hexagonal MoS2(0001) grown on tetragonal CuAlSe2(101) / ML-r²SCAN+rVV10 with HSE06 band edges / valence offset (film less substrate): -0.03 eV
Pbam PbZrO3(001) on I4/mmm Bi2O2Se(101) / ML-r²SCAN+rVV10 with HSE06 band edges / valence offset (film less substrate): -0.76 eV
cubic NaBr(110) grown on cubic CdTe(110) / ML-r²SCAN+rVV10 with HSE06 band edges / valence offset (film less substrate): -2.22 eV
tetragonal Si3Ge(112) [diamond structure (110)] grown on orthorhombic Ta3I7(001) / ML-r²SCAN+rVV10 with HSE06 band edges / valence offset (film less substrate): 0.47 eV
R-3m Ba3Nb2O8(01-12) on F-43m GaN(110) / ML-r²SCAN+rVV10 with HSE06 band edges / valence offset (film less substrate): -1.73 eV
Pm-3m KZnF3(110) on Ama2 Sr2SnS4(010), fit 2 / ML-r²SCAN+rVV10 with HSE06 band edges / valence offset (film less substrate): -3.12 eV
ReO3-type ScF3(110) grown on cubic CaO(100) / ML-r²SCAN+rVV10 with HSE06 band edges / valence offset (film less substrate): -4.66 eV
B1 MgO(100) grown on orthorhombic OsP2(010) / ML-r²SCAN+rVV10 with HSE06 band edges / valence offset (film less substrate): -0.63 eV
cubic antiperovskite Ca3PN(100) grown on wurtzite-derived Mg2PN3(100) / ML-r²SCAN+rVV10 with HSE06 band edges / valence offset (film less substrate): 1.81 eV
trigonal CaI2(0001) grown on monoclinic MnPS3(001) / ML-r²SCAN+rVV10 with HSE06 band edges / valence offset (film less substrate): -0.11 eV
F-43m AgI(110) on P63/mmc GaSe(0001) / ML-r²SCAN+rVV10 with HSE06 band edges / valence offset (film less substrate): -0.52 eV
hexagonal BaAgSb(10-12) grown on tetragonal InGaP2(001) [zincblende (100)] / ML-r²SCAN+rVV10 with HSE06 band edges / valence offset (film less substrate): 0.92 eV
NaCl-type LiI(100) grown on Po2SeO7(010) [Pmn21] / ML-r²SCAN+rVV10 with HSE06 band edges / valence offset (film less substrate): 2.92 eV
hexagonal BeO(10-10) grown on orthorhombic CaZrO3(010) / ML-r²SCAN+rVV10 with HSE06 band edges / valence offset (film less substrate): -0.50 eV
orthorhombic MgTe2O5(110) grown on orthorhombic AlGaN2(100) [wurtzite (11-20)] / ML-r²SCAN+rVV10 with HSE06 band edges / valence offset (film less substrate): 0.62 eV
P21/c Pb2O3(10-2) on Pnma SrHfO3(010) / ML-r²SCAN+rVV10 with HSE06 band edges / valence offset (film less substrate): 0.66 eV